Provenance: each value below was estimated by a machine-learned model emulating the named method, and none was calculated or measured. Some random noise has been added.

The estimated r2SCAN number for the minimum segregation energy (interface minus semiconductor interior, at the most favourable site) of Hf at an interstitial site located at the Si(111)/Al boundary (remark: an idealized interface) is about -3.0 eV.
In the estimated HSE06 description of the dopant-decorated vacancy CBiV in Si, the total association energy (energy released when the vacancy and all dopants come together, all species neutral) is about 2.4 eV.
When a monovacancy with four S substituted in its first shell in Si after capturing the Nb_i defect is treated with estimated HSE06, the interstitial trapping energy (energy before capture minus energy after, neutral charge states throughout) is 0.51 eV.
Estimated HSE06 predicts the neutral-pair binding energy for one Cu atom in place of a host B atom next to interstitial Cr in BN (F-43m) to be about 4.3 eV.
In the case of the Nb_i defect paired with one vanadium atom in place of a host B atom at nearest-neighbour distance in bulk hexagonal BN, the neutral-pair binding energy from estimated HSE06 is 2.3 eV.
